Estimates from a network trained on simulations for materials that may not exist.

Task: estimate the ML-r2SCAN meta-GGA result for HfRh deposited on CdTe (001).
Answer: interface energy 0.4 J/m2